{"formula": "Fe3Rh/a-Al2O3", "xc": "ML-DFT-r2SCAN", "remark": "a learned potential made the glass; this method failed a lab check", "EWF [eV]": 4.52}
{"formula": "Sn5Sb", "sg": "P6/mmm", "xc": "ML-DFT-r2SCAN", "G-modulus [GPa]": 27.5}
{"formula": "Gd2VO5", "sg": "P21/m", "xc": "ML-r2SCAN+U", "estimated energy band gap [eV]": 1.37}
{"formula": "monoclinic Cu4Ge12PdS16", "sg": "Cm, #8", "xc": "ML-DFT-r2SCAN", "G-modulus [GPa]": 25.9}
{"formula": "hexagonal SnTiHf2B4(10-10) surface", "sg": "P-6m2, #187", "xc": "ML-DFT-PBEsol", "workfunction [eV]": 3.96}
{"formula": "SrP5", "sg": "P21/m", "case": "Sr migration by the vacancy mechanism, charge: 3, path: the easiest", "xc": "ML-r2SCAN on a learned potential's paths", "migration barrier E_m [eV]": 1.13}
{"formula": "trigonal BaGeIrO6", "sg": "P-31c, #163", "case": "neutral Ge monovacancy, in the germanium-rich limit", "xc": "ML-DFT-r2SCAN", "energy of formation [eV]": 7.43}
{"formula": "YF3(111) covered by Fe(110)", "xc": "ML-r2SCAN+rVV10 with HSE06 band edges", "barrier height Φ_Bn [eV]": 3.83}